| Crystal | Symmetry | Functional | Remark | Result |
|---|---|---|---|---|
| InSe (0001) (R3m) with a Zr5Si3 (0001) (P63/mcm) overlayer | - | ML-r2SCAN+rVV10 with HSE06 band edges | this method failed a lab check | Schottky barrier to the valence band 0.40 eV |
| C14H15ClO3 | P21, No. 4 | ML-r2SCAN+rVV10 shifted to the HSE06 gap | - | n(589 nm) 1.76 |
| NiCr2V3(AsO4)6 | P1 | ML-r2SCAN+U | - | κph,min 1.52 W/(m·K) |
| NaGaCl4 | P212121, No. 19 | ML-r2SCAN+rVV10 | - | predicted volumetric deformation potential of the energy gap -0.07 eV |
| Na2Cu(NO3)4 | P21/c, No. 14 | ML-DFT (r2SCAN) | - | energy offset ΔE to the next same-spin valence band 0.008 eV |
| Zr6Al7 | R-3m, No. 166 | ML-DFT (r2SCAN) | - | total magnetic moment per atom 0.000 Bohr magnetons per atom |
| Sc3IrZn | Cmcm, No. 63 | ML-DFT (r2SCAN) | - | absorptive part of the interband relative permittivity at 5 eV 9.8 |
| BSnO3 | R3c, No. 161 | ML-r2SCAN+U and PBEsol+U | - | highest thickness coupling coefficient k_t² 4.77 % |
| Zr3Cu2Pt7 | C2/m, No. 12 | ML-DFT (r2SCAN) | - | best-axis ρλ 18.1 ×10⁻¹⁶ Ω m² |
| Mg2InGe2 | P-3m1, No. 164 | ML-r2SCAN+rVV10 | - | maximum plasma frequency 5.29 eV |
| Y2MgPtSe6 | P21/c, No. 14 | ML-DFT (r2SCAN) | - | electron effective mass including polaronic renormalisation 1.04 m_e |
| Pd6GaMn2 | Cm, No. 8 | ML-DFT (r2SCAN) | - | transverse sound velocity 2.16 km/s |
| MnAl2TeO8 | Cmmm, No. 65 | ML-hybrid DFT (HSE06) | - | optical reflectivity at photon energies below Eg 0.128 |
| KYCl4 | C2/c, No. 15 | ML-r2SCAN+rVV10 shifted to the HSE06 gap | - | V-number 40.8 |
| MgZn2SeS2 | Imm2, No. 44 | ML-r2SCAN+rVV10 | - | average volume per atom 21.5 Å^3/atom |
| La3BiTe6 | Cmc21, No. 36 | ML-r2SCAN shifted to the HSE06 gap + spin-orbit coupling | - | predicted absorption onset relative to the band gap 0.136 eV |